Approximate values: calculated results with some random noise added.

What does approximate r²SCAN give for the E_bind (positive means attraction) for (S_As–Hᵢ)²⁺ formed from S_As⁺ + Hᵢ⁺ of a S-for-As substitution complexed with the H interstitial in zincblende gallium monoarsenide? -0.7 eV.
If approximate r²SCAN is used for a Li-for-Ga substitution complexed with a P-for-N substitution in wurtzite gallium mononitride (P6₃mc) (remark: Li_Ga–P_N(+2) can rearrange into a lower defect; Li_Ga–P_N can rearrange into a lower defect), the resulting E_bind (positive means attraction) for (Li_Ga–P_N)²⁺ formed from Li_Ga⁺ + P_N⁺ is about 3.38 eV.
With the approximate PBE0 functional, the E_bind (positive means attraction) for (N_O–N_O)⁺ formed from N_O⁻ + N_O²⁺ for a N-for-O substitution complexed with a N-for-O substitution in monoclinic hafnium(IV) oxide (P2₁/c) works out to 2.5 eV.
System: a substitutional Ga dopant complexed with the Mn interstitial in diamond cubic elemental silicon; functional: approximate HSE06; E_bind (positive means attraction) for (Ga_Si–Mnᵢ)⁺ formed from Ga_Si⁻ + Mnᵢ²⁺: 1.0 eV.
For N on O's site next to Si on Ge's site in α-quartz GeO2 (P3121), the approximate HSE06 E_bind (positive means attraction) for (N_O–Si_Ge)⁻ formed from N_O⁻ + Si_Ge⁰ is about -0.16 eV.
For the E_bind (positive means attraction) for EF at midgap of Al on Si's site next to B on Si's site in α-quartz SiO2 (P3221), approximate HSE06 yields -1.20 eV.
Note on Ti on Al's site next to interstitial H in wurtzite AlN (P63mc): E_bind (positive means attraction) for (Ti_Al–Hᵢ)²⁻ formed from Ti_Al⁻ + Hᵢ⁻ with approximate PBE0 is -0.09 eV.
Our approximate HSE06 estimate of the E_bind (positive means attraction) for EF at the CBM for C on N's site next to Mg on Si's site in β-Si3N4 (P63/m) (remark: C_N–Mg_Si can rearrange into a lower defect) is about -2.19 eV.
Method: approximate PBE0; property: E_bind (positive means attraction) for (Ta_Hf–Hᵢ)²⁺ formed from Ta_Hf⁺ + Hᵢ⁺; structure: a Ta-for-Hf substitution complexed with the H interstitial in m-hafnium(IV) oxide; value: 0.23 eV.
Result for a S monovacancy complexed with a W monovacancy in 2H-tungsten(IV) sulfide (remark: v_W(-3) may not be converged), approximate HSE06 level, E_bind (positive means attraction) for EF at the CBM: about 1.8 eV.
The E_bind (positive means attraction) for (S_O–Sn_Hf)⁶⁺ formed from S_O⁶⁺ + Sn_Hf⁰ for S on O's site next to Sn on Hf's site in monoclinic HfO2 (P21/c) (remark: the host may rearrange around S_O–Sn_Hf(+6); S_O–Sn_Hf(+6) may not be converged; the host may rearrange around S_O(+6); S_O(+6) may not be converged; a level of S_O–Sn_Hf may be missing), according to approximate PBE0, is 0.56 eV.
Density functional theory with approximate HSE06 puts the E_bind (positive means attraction) for EF at midgap for a Cl-for-C substitution complexed with a Sc-for-Si substitution in 4H-carborundum at about 1.7 eV.
Approximate HSE06 E_bind (positive means attraction) for (Ti_Mg–V_Mg)⁰ formed from Ti_Mg²⁺ + V_Mg²⁻ for a Ti-for-Mg substitution complexed with a Mg monovacancy in rocksalt magnesium monoxide: about 2.50 eV.
We consider C on Si's site next to F on O's site in alpha-quartz SiO2 (P3221), for which the approximate HSE06 E_bind (positive means attraction) for EF at the VBM is about 1.18 eV.
In the case of a Sr-for-La substitution complexed with an O monovacancy in rhombohedral lanthanum aluminium oxide, the E_bind (positive means attraction) for (Sr_La–V_O)⁰ formed from Sr_La⁻ + V_O⁺ from approximate r²SCAN is 0.54 eV.
